All values below are estimates from a machine-learned model of what the named method would give, not calculations or measurements. Some random noise has been added.

Here the complex binding energy for neutral pair from neutral constituents (energy released on pairing) for the complex formed by an O vacancy and a Se-for-O substitution in rutile titanium(IV) oxide (No. 136) is given by ML-estimated HSE06 hybrid DFT as about 0.9 eV.
For $\mathrm{Br_{O}}$–$\mathrm{Si_{O}}$ in rhombohedral perovskite LaAlO$_3$, the pair binding energy (neutral defects, > 0 is attractive) expected from ML-estimated HSE06 hybrid DFT is 3.4 eV.
[ML-estimated HSE06 hybrid DFT] The association energy for neutral pair from neutral constituents (energy cost of separating the pair) for the S_i-Au_i complex in Si (elemental silicon) is about 0.91 eV.
Modelling interstitial Au sitting between the RhGe film and the Si(100) surface (remark: an idealized interface) with ML-estimated r2SCAN meta-GGA, one finds that the segregation energy (minimum dopant energy over interface sites minus its energy within the semiconductor) is -2.3 eV.
Result for the CuZn(110)/WSi2(001) interface with an amount of N equivalent to 0.40 ML (remark: this method has passed no lab check, and failed one on pairs that react), ML-estimated r2SCAN+rVV10 level, relaxed interfacial work of separation: about 2.4 J/m^2.
Our ML-estimated r2SCAN+rVV10 estimate of the relaxed work of adhesion for Sn(100) on NbO(110) with H at an areal density of 6.7 nm^-2 where the two meet (remark: this method has passed no lab check, and failed one on pairs that react) is 1.3 J/m^2.
At the ML-estimated HSE06 hybrid DFT level, the trap binding energy (last interstitial only, all species neutral, positive if trapped) for a monovacancy with one Sb substituted in its first shell in silicon (Si) after capturing an interstitial W atom is about 2.4 eV.
The ML-estimated r2SCAN meta-GGA prediction for the best-site segregation energy (interface minus semiconductor interior) of the LaSe/Si(111) interface with Ge on the Si sublattice (remark: an idealized interface) is 0.1 eV.
For tetragonal zirconia-structured ZrO2(001) coated with Ta(110), with 11.6 Zr atoms per square nanometre at the boundary (remark: not checked against measurements), ML-estimated r2SCAN meta-GGA gives the relaxed work of separation (impurity left on the energetically preferred surface) as about 2.35 J/m^2.
In ML-estimated r2SCAN meta-GGA, the interface segregation energy associated with a single Mg atom replacing Si at an interface site in the ErLaO3/Si(100) stack (remark: an idealized interface; a learned potential made the glass) is -0.8 eV.
For TiN(001) bonded to CoSi(001) with a sheet density of 1.3e15 P atoms per cm² in between (remark: this method has passed no lab check, and failed one on pairs that react), the ML-estimated r2SCAN+rVV10 relaxed film-substrate work of separation is 1.79 J/m^2.
Checked the ML-estimated HSE06 hybrid DFT E<sub>b</sub> for neutral pair from neutral constituents (energy released on pairing) for Pd on Si's site next to Pt on Si's site in diamond cubic Si (Fd-3m) and got about 0.2 eV.
According to ML-estimated HSE06 hybrid DFT, the trap binding energy (last interstitial only, all species neutral, positive if trapped) for a single P2V defect in diamond cubic Si (Fd-3m) with a single H interstitial attached equals about 2.40 eV.
The ML-estimated r2SCAN+rVV10 value of the work of separation after relaxation for a film of Tl(0001) on TaSi2(10-11) with Mg at an areal density of 12.9 nm^-2 at the interface (remark: this method has passed no lab check, and failed one on pairs that react) is about 1.33 J/m^2.
For reference, the ML-estimated r2SCAN meta-GGA dopant segregation energy (positive if the dopant prefers the semiconductor interior to every interface site) for an extra Zn atom between lattice sites placed at the LaRh3 (relaxed from COD 1539391)-on-Si(111) interface (remark: an idealized interface) is about -2.4 eV.
The relaxed work of separation that ML-estimated r2SCAN meta-GGA assigns to the NiAl(110)/CoSi2(110) interface after the addition of 8.4e14 atoms/cm² of Cl (remark: not checked against measurements) is 0.16 J/m^2.
